## I-42m Ag2BaGeS4(001) on C2/m SrBi2O4(100)
ML-r2SCAN+rVV10 results
remark: this method failed a lab check
work of separation W_sep: 0.31 J m⁻²

## ordered Mg0.5Cd0.5Te0.5Se0.5 (R3m), C incorporated on the Te sublattice
ML-r2SCAN+rVV10 with HSE06 band edges results
remark: further charges may be stable
acceptor ionization energy (0/-): 0.44 eV

## RbNa2UBr6 (R3)
ML-r2SCAN+rVV10 results
formation energy per atom: -1.81 eV atom⁻¹

## LiSrSn (P6_3/mmc)
ML-PBEsol results
estimated E_gap: 0.00 eV

## ordered Sr0.5Ca0.5O (P4/mmm)
ML-HSE06 results
estimated E_gap: 4.88 eV

## NbN/c-BN(110) stack
ML-r2SCAN with HSE06 band edges results
remark: this method failed a lab check
φBn: 3.28 eV

## a-Si0.88Sr0.12O1.88
ML-r²SCAN results
remark: a learned potential made the glass
energy of formation per atom: -2.96 eV atom⁻¹

## TlInS2 (I4cm), neutral vacant Tl site, Tl-rich conditions
ML-r2SCAN+rVV10 results
defect formation energy: 1.70 eV